Approximate values from a learned model (not first-principles results).

crystal	symmetry	method	position of the reflectivity dip [nm]
orthorhombic HfZnSi	Pnma	ML-r2SCAN	468
Y6Ge2Li3Se	C2/m	ML-r²SCAN+rVV10	496
Sc4Pd5Ag	P4/mmm	ML-r2SCAN	433
trigonal CaTi3Bi2P2	P3m1	ML-r2SCAN	556
orthorhombic YScCu3	Cmcm	ML-r2SCAN	441
Sr6P2NS	P21/c	ML-r2SCAN	606
tetragonal LiBa2Pd9	P4/mmm	ML-r2SCAN	493
Ca5Pd2Ge	I4/mcm	ML-r2SCAN	502